Surrogate-model predictions

| compound | system | functional | complex binding energy (energy released on pairing) for n-type limit, E<sub>F</sub> = E<sub>c</sub> [eV] |
|---|---|---|---|
| m-hafnium oxide | calcium replacing hafnium next to bromine replacing oxygen (Ca<sub>Hf</sub>–Br<sub>O</sub>) | surrogate hybrid DFT (HSE06) | 0.43 |